| crystal | space group | case | functional | remark | IP [eV] |
|---|---|---|---|---|---|
| (101) Y3TiN4H surface | I4/mcm | - | ML-DFT-r2SCAN | - | 4.36 |
| Nd2TiVO6 | C2/m | (11-1) surface | ML-r²SCAN+U+rVV10 | 4f levels left out | 3.23 |
| KPtPaS3 | Cmcm | (131) surface | ML-DFT-r2SCAN | - | 4.30 |
| Zn2Ge5N8 | C2/m | (100) surface | ML-DFT-r2SCAN | - | 5.29 |
| Zr3TiCu8O16 | P42/mbc | (110) surface | ML-DFT-r2SCAN | - | 5.61 |
| (0001) Li3CdAsSe surface | R-3m | - | ML-r²SCAN+rVV10 | - | 3.55 |
| (21-34) Tl3SmO6 surface | R-3 | - | ML-DFT-r2SCAN | 4f levels left out | 5.64 |
| (10-1) RbCuFe(PO4)2 surface | P21/c | - | ML-r²SCAN+U+rVV10 | - | 6.35 |
| (110) BaSr2PbTe4 surface | Pmm2 | - | ML-r²SCAN+rVV10 | - | 4.80 |
| (0001) Bi2SbTe2S surface | P-3m1 | - | ML-DFT-r2SCAN | - | 5.16 |
| (130) Sr3Zr2O5Se2 surface | Cmc21 | - | ML-DFT-r2SCAN | - | 4.32 |
| (2-1-12) Ba3Sc4Ga2O13 surface | P31m | - | ML-DFT-r2SCAN | - | 4.77 |
| RaSiF6 | F-43m | (110) surface | ML-DFT-r2SCAN | - | 9.22 |
| (130) Al2Te3 surface | Imm2 | - | ML-DFT-r2SCAN | - | 5.70 |
| HfGe4O10 | Pbcn | (110) surface | ML-DFT-r2SCAN | - | 7.98 |
| LaMoBO6 | P21/c | (10-2) surface | ML-DFT-r2SCAN | - | 7.57 |
| (001) Tl2SrSe2 surface | P4/nmm | - | ML-r²SCAN+rVV10 | - | 4.10 |
| LaTaO4 | I41/a | (211) surface | ML-r²SCAN+rVV10 | - | 6.87 |
| (100) CaSi12Ge2H2Br4 surface | P-1 | - | ML-r²SCAN+rVV10 | - | 5.02 |
| (01-12) Ge3O4 surface | R-3m | - | ML-r²SCAN+U+rVV10 | - | 5.77 |
| (010) Ag2CuO4 surface | Pc | - | ML-DFT-r2SCAN | - | 6.31 |
| (010) TlScSiSeS3 surface | P212121 | - | ML-DFT-r2SCAN | - | 6.07 |
| (100) Ba2MgWO6 surface | Fm-3m | - | ML-DFT-r2SCAN | - | 4.13 |
| (11-20) PbLa2Br2 surface | P-3m1 | - | ML-r²SCAN+rVV10 | - | 3.83 |
| LiH7C6N6 | P21/c | (41-1) surface | ML-DFT-r2SCAN | - | 6.46 |
| Li3MgTaO5 | P-1 | (11-1) surface | ML-DFT-PBEsol | - | 5.75 |
| (101) K2ZnV2O7 surface | P-421m | - | ML-r²SCAN+rVV10 | - | 5.87 |
| (10-1) Rb3In3Hg6Ge2S16 surface | P2/c | - | ML-DFT-r2SCAN | - | 5.26 |
| (22-1) Cs2P2N2O3 surface | Cc | - | ML-DFT-r2SCAN | - | 4.38 |
| (01-12) TaAlSi38C40 surface | P3m1 | - | ML-r²SCAN+rVV10 | - | 5.41 |
| (10-11) ThNb3O6 surface | R-3 | - | ML-DFT-r2SCAN | - | 3.82 |
| CuZn2AlSe4 | I-42m | (101) surface | ML-DFT-r2SCAN | - | 5.41 |